Estimated by a model fitted to DFT

BaCeO₃ (010)/SnO₂ (100) junction by ML-predicted r2SCAN+rVV10 → work of separation 1.17 J/m²
Na₂S (111)/AlAs (111)A junction by ML-predicted r2SCAN+rVV10 → work of separation 0.62 J/m²